compound, functional, remark, result
amorphous Ge13Si27As24Te32Se4, ML-r2SCAN+D3, a learned potential made the glass, predicted band gap excluding tail states 1.25 eV
amorphous As44Sb56, ML-HSE, a learned potential made the glass, predicted band gap excluding tail states 1.29 eV
amorphous 29.9Y2O3·40.3SrO·29.9SiO2, ML-HSE, a learned potential made the glass, predicted electronic band gap taking tail states into account 4.97 eV
amorphous 43.8MgO·43.8SiO2·10.1Al2O3·2.2La2O3, ML-HSE, a learned potential made the glass, predicted electronic band gap taking tail states into account 5.41 eV